{"formula": "GaSb/Ga0.75In0.25Sb on a (001) AlSb substrate", "xc": "ML-HSE06+SOC", "estimated Eg(GaSb) [eV]": 0.45}
{"formula": "CoGa(110) (Pm-3m)/Sm(0001) (P6_3/mmc) interface", "xc": "ML-r²SCAN+rVV10", "contact potential [eV]": 1.6}